Surrogate-model predictions

TiN(001) on BaF2(110) (fluorite structure) by surrogate r²SCAN+rVV10 (remark: this method failed a lab check: a work of adhesion's change between two substrates) → interfacial cleavage energy 0.6 J/m^2
Pm-3m MgAg(100) grown on Pnma BaCl2(001) by surrogate r²SCAN+rVV10 (remark: this method failed a lab check: work of separation) → work of separation (WoS) 0.4 J/m^2